# Learned estimates of DFT results for known or invented materials (not simulated directly)

| Formula | Symmetry | Theory | Formation energy [eV per atom] |
|---|---|---|---|
| FrAlF4·2H2O | C2/c | ML-r2SCAN | -2.39 |
| Sc₂Te₂Se | Cmc2₁ | ML-r²SCAN+rVV10 | -1.55 |